Machine-learning estimates, not calculations

Compound & Method & Work of interfacial separation [J/m^2] \\
\hline
face-centered cubic Rh(110) on a D88 Ti5Si3(10-10) substrate & estimated r²SCAN+rVV10 & 6.2 \\
cubic Li2S(111) on a cubic GaAs(111)A substrate & estimated r²SCAN+rVV10 & 0.8 \\